Properties predicted by machine learning for materials that may not exist:

When Al on the Mg site in Ga₂MgGeN₄ in #121 (at the defect's most favorable μ limit) is calculated with ML-r2SCAN with HSE06 band edges (remark: further charges may be stable), the formation energy with the Fermi level at midgap is -0.23 eV.
When a (110)-oriented surface of SnPtAg in #216 is calculated with ML-r2SCAN, the surface formation energy is 0.88 J/m².
We ran ML-r2SCAN+D3 on a-Ge–Si–Sb–Se–S (12 at.% Ge, 23 at.% Si, 22 at.% Sb, 32 at.% Se and 11 at.% S) (remark: a learned potential made the glass) and found that its predicted band gap (tail states excluded) is 1.46 eV.
We ran ML-r2SCAN+rVV10 on Au(111) deposited on InP(110), coincidence cell 3 (remark: this method failed a lab check) and found that its work of separation per unit area is 1.35 J/m².
We ran ML-r2SCAN with HSE06 band edges on an interstitial H atom in high-temperature WLa₂O₆ (remark: further charges may be stable) and found that its (1+/0) CTL above the VBM is 3.51 eV.
When a Hf₀.₈Al₀.₂O₁.₃₈N₀.₃₅/GaN gate stack is calculated with ML-r2SCAN with hybrid band edges (remark: a learned potential made the glass; this method failed a lab check), the conduction band offset (CBO, Hf₀.₈Al₀.₂O₁.₃₈N₀.₃₅ minus GaN) is 1.45 eV.
When a (011)-oriented surface of NiSb₂F₁₂ in #2 (from the bulk band edges) is calculated with ML-HSE06, the E_vac − E_VBM is 11.70 eV.
We ran ML-r2SCAN+rVV10 on a bilayer of VTiTe₃ (remark: this method failed a lab check) and found that its separation energy per unit area is 0.335 J/m².
When TaN(101̄0) (P6̄2m) deposited on AlGaN₂(100) [wurtzite (11-20)] is calculated with ML-r2SCAN+rVV10 (remark: this method failed a lab check), the work of separation per unit area is 3.39 J/m².
We ran ML-r2SCAN on the (111) surface of LiCu15Ca8Si8Se24S8 in P1 and found that its surface formation energy is 0.42 J/m².
When OsCa₃O₆ in #14 is calculated with ML-r2SCAN, the modulus of elasticity in shear is 59 GPa.
We ran ML-r2SCAN on the neutral Mg vacancy in Ti₄Mg₅Ca₂ in #69 (magnesium chemical potential at its upper limit) and found that its E_form is 1.14 eV.
When an In₀.₆₂₅Al₀.₃₇₅As₀.₉₃₇₅Sb₀.₀₆₂₅/AlGaAs (Al fraction 0.8125) heterostructure on InAs(110) is calculated with ML-HSE06 + spin-orbit coupling (remark: this method failed a lab check), the conduction band offset of Al₀.₈₁₂₅Ga₀.₁₈₇₅As with respect to In₀.₆₂₅Al₀.₃₇₅As₀.₉₃₇₅Sb₀.₀₆₂₅ is 0.38 eV.
When a (001)-oriented surface of BiNaF₄ in #141 is calculated with ML-r2SCAN, the E_vac − E_VBM is 7.02 eV.
When ReLi₃O₄ in #13 is calculated with ML-r2SCAN, the electron effective mass is 3.8 m₀.
We ran ML-HSE06 on the (10-1) surface of Rb2CeSc2S6 in C2/m (from the bulk band edges) and found that its E_vac − E_VBM is 5.73 eV.
We ran ML-r2SCAN+rVV10 with HSE06 band edges on the Na₂Se(110)/Lu₂WO₆(001) interface and found that its valence band offset of Na₂Se with respect to Lu₂WO₆ is 2.10 eV.
When Cr vacancy diffusion in Cr₂Ti₃Ge₃ in #193 (path: the easiest) is calculated with ML-r2SCAN on a learned potential's paths, the migration barrier is 1.72 eV.
We ran ML-r2SCAN on V₅Ge₃N in #193 and found that its predicted electronic band gap is 0.00 eV.
When Ba2MnHfTe5 in Cmc21 (at 300 K) is calculated with ML-r2SCAN+rVV10, the κ_lat without phonon-isotope scattering is 0.90 W/(m K).
We ran ML-r2SCAN on the Ga₂AsP(001)/NbB₂ interface and found that its specific interface energy γi is 1.26 J/m².
We ran ML-HSE06 + spin-orbit coupling on InAs/In0.9375Ga0.0625As0.5P0.5 on InAs(110) (remark: this method failed a lab check) and found that its conduction band offset of In₀.₉₃₇₅Ga₀.₀₆₂₅As₀.₅P₀.₅ with respect to InAs is 0.12 eV.
When a (103)-oriented surface of Bi₂PdRhBa in #11 is calculated with ML-r2SCAN+rVV10, the vacuum work function is 3.68 eV.
We ran ML-r2SCAN+rVV10 on amorphous Si64Al36 oxynitride with 50% N (remark: a learned potential made the glass) and found that its energy of formation from the elements is -2.02 eV per atom.